Surrogate-model predictions

monoclinic lanthanum tantalate (100) on top of perovskite calcium stannate (010)
functional: ML-estimated r²SCAN+rVV10
work of separation: 1.36 J/m²

cubic dititanium carbide (111) on top of orthorhombic CaTi2O4(010)
functional: ML-estimated r²SCAN+rVV10
work of separation: 4.31 J/m²

cubic TiIr3(110) on top of rhombohedral Ca2AsI(10-14)
functional: ML-estimated r²SCAN+rVV10
remark: this method failed a lab check: work of separation
work of separation: 1.84 J/m²

Im-3m Ir3Ge7(100) on F-43m AlSb(100)
functional: ML-estimated r²SCAN+rVV10
remark: this method failed a lab check: work of separation
work of separation: 1.78 J/m²

trigonal dititanium oxide (01-11) on top of orthorhombic InGaN2(100) [wurtzite (11-20)]
functional: ML-estimated r²SCAN+rVV10
remark: this method failed a lab check: work of separation
work of separation: 3.37 J/m²

cubic CoGa(110) on top of tetragonal NbPd3(112)
functional: ML-estimated r²SCAN+rVV10
work of separation: 3.94 J/m²

B-terminated titanium diboride (0001)/barium(110) interface
functional: ML-estimated r²SCAN+rVV10
remark: this method has passed no lab check, and failed one on pairs that react
work of separation: 3.19 J/m²

tantalum nitride (10-10) [P-6m2] on top of orthorhombic Cu2SnTe3(010)
functional: ML-estimated r²SCAN+rVV10
work of separation: 0.51 J/m²

tetragonal pentatungsten trisilicide (101) on top of trigonal calcium metaantimonate (10-11)
functional: ML-estimated r²SCAN+rVV10
remark: this method failed a lab check: work of separation
work of separation: 2.71 J/m²

hexagonal vanadium diboride (10-12) on top of α-Th(110)
functional: ML-estimated r²SCAN+rVV10
work of separation: 3.47 J/m²

cubic Laves phase YPt2(111) on top of cubic sodium chloride (100)
functional: ML-estimated r²SCAN+rVV10
remark: this method failed a lab check: work of separation
work of separation: 0.58 J/m²

Pm-3n Nb3Sn(110) on P63/mcm Ti5Si3(10-11)
functional: ML-estimated r²SCAN+rVV10
work of separation: 4.54 J/m²

cubic magnesium germanide (110) on top of rhombohedral scandium chloride (0001)
functional: ML-estimated r²SCAN+rVV10
work of separation: 0.18 J/m²

Pnma LaInO3(100) on Fd-3m MgAl2O4(110)
functional: ML-estimated r²SCAN+rVV10
work of separation: 2.78 J/m²

hexagonal manganese bismuth (10-10) on top of cubic calcium(100)
functional: ML-estimated r²SCAN+rVV10
work of separation: 1.66 J/m²

PdCoO2(01−12)/strontium(001) interface
functional: ML-estimated r²SCAN+rVV10
remark: this method has passed no lab check, and failed one on pairs that react
work of separation: 2.1 J/m²

P63/mmc NbSe2(0001) on I4/mmm SrO2(001)
functional: ML-estimated r²SCAN+rVV10
remark: this method failed a lab check: work of separation
work of separation: 0.4 J/m²

orthorhombic calcium sulfate (100) on top of orthorhombic Ag2GeS3(100)
functional: ML-estimated r²SCAN+rVV10
work of separation: 0.26 J/m²

hexagonal PtSn(10-10) on top of rhombohedral nickel carbide (01-12)
functional: ML-estimated r²SCAN+rVV10
work of separation: 3.04 J/m²

Pna21 CdP2(010) on F-43m BeS(110)
functional: ML-estimated r²SCAN+rVV10
work of separation: 0.39 J/m²

Pnma SrNbO3(100) on Fm-3m ScSe(100)
functional: ML-estimated r²SCAN+rVV10
work of separation: 1.01 J/m²

α-CdP2(010) on top of cubic rubidium hexachlorostannate (100)
functional: ML-estimated r²SCAN+rVV10
work of separation: 0.37 J/m²

Cmcm YSi(010) on Fm-3m ThN(100)
functional: ML-estimated r²SCAN+rVV10
work of separation: 1.94 J/m²

AlB2-type ThNi2(0001) on top of hexagonal molybdenum ditelluride (0001)
functional: ML-estimated r²SCAN+rVV10
remark: this method failed a lab check: work of separation
work of separation: 1.42 J/m²